crystal  symmetry  system  theory  result
Mg2PdSn  P4/mmm  (112) surface  an ML model of the study of adsorption in HSE06 (starting from r2SCAN's structures)  HSE06 adsorption energy of H -0.16 eV
monoclinic InAl2As3  Cc, no. 9  (101) slab  an ML model of the study of adsorption in HSE06 (starting from r2SCAN's structures)  OH adsorption energy (HSE06) -0.20 eV
tetragonal Na8Ag4Te3O15  I4/m, no. 87  (001) slab  ML-RPBE  adsorption energy of atomic oxygen at the GGA-RPBE level 2.68 eV
monoclinic AlNbMoO7  P2_1/c, no. 14  (210) slab  an ML model of the study of adsorption in HSE06 (starting from r2SCAN's structures)  HSE06 adsorption energy of O 3.00 eV
trigonal HgTeS3  P3_1, no. 144  (10-10) slab  ML-RPBE  *OH adsorption energy ΔE from RPBE 0.99 eV
rhombohedral ordered Sn0.25Ge0.75S  R3m, no. 160  (11-20) slab  ML-r2SCAN  adsorption energy E_ads of H at the r2SCAN level 0.63 eV
AuZrTc2  Fm-3m  (110) surface  an ML model of the study of adsorption in HSE06 (starting from r2SCAN's structures)  OH adsorption energy (HSE06) -1.30 eV
rhombohedral Ti2Be2C3  R-3m, no. 166  (10-11) slab  ML-RPBE  *CO adsorption energy ΔE from RPBE -1.16 eV
BaLa2CrN4  Cmcm  (130) surface  ML-RPBE  adsorption energy of atomic hydrogen at the GGA-RPBE level -0.49 eV
rhombohedral SrMg6Al2  R-3m, no. 166  (01-15) slab  an ML model of the study of adsorption in HSE06+D4 (starting from r2SCAN's structures)  CO adsorption energy (HSE06+D4) -0.94 eV
Mg2CrO4  I41/acd  (001) surface  an ML model of the study of adsorption in HSE06+D4 (starting from r2SCAN's structures)  energy of adsorption of hydrogen from D4-corrected HSE06 -1.03 eV
orthorhombic Yb2Cr2FeMo6C10  Cmc2_1, no. 36  (100) slab  an ML model of the study of adsorption in HSE06 (starting from r2SCAN's structures)  HSE06 adsorption energy of H -0.91 eV
Zr3RuZn2  P4/mmm  (113) surface  ML-RPBE  adsorption energy of atomic carbon at the GGA-RPBE level 1.06 eV
monoclinic Y3RuSn3  C2/m, no. 12  (131) slab  an ML model of the study of adsorption in HSE06 (starting from r2SCAN's structures)  HSE06 adsorption energy of O -1.96 eV
LaRhPt2  R-3m  (0001) surface  ML-RPBE  adsorption energy of atomic nitrogen at the GGA-RPBE level -0.09 eV
trigonal ordered Hf0.2Ti0.8Se2  P-3m1, no. 164  (21-33) slab  ML-r2SCAN  ΔE_COOH* (r2SCAN) -0.63 eV
PtAu  Imma  (1110) surface  an ML model of the study of adsorption in HSE06 (starting from r2SCAN's structures)  HSE06 adsorption energy of H -0.66 eV
trigonal CaLa2ZnNi2As5  P-3m1, no. 164  (10-13) slab  ML-RPBE  *CO adsorption energy ΔE from RPBE -1.19 eV
CuGaTe2  I-42d  (110) surface  ML-r2SCAN  ΔE_NH3* (r2SCAN) -1.05 eV
rhombohedral SnAs2S2  R-3m, no. 166  (01-12) slab  an ML model of the study of adsorption in HSE06 (starting from r2SCAN's structures)  HSE06 adsorption energy of F 0.11 eV
triclinic Bi4Ge5HO14(BO3)  P1, no. 1  (1-10) slab  ML-r2SCAN  adsorption energy E_ads of S at the r2SCAN level 0.36 eV
monoclinic Hf2Cu3Ge5Pt  C2/m, no. 12  (101) slab  an ML model of the study of adsorption in HSE06+D4 (starting from r2SCAN's structures)  energy of adsorption of oxygen from D4-corrected HSE06 -1.05 eV
Si3Au4Ga7  Immm  (123) surface  ML-RPBE  adsorption energy of atomic nitrogen at the GGA-RPBE level -0.03 eV
hexagonal Sr2Pd3Ga  P6_3/mmc, no. 194  (10-13) slab  an ML model of the study of adsorption in HSE06+D4 (starting from r2SCAN's structures)  energy of adsorption of chlorine from D4-corrected HSE06 -2.76 eV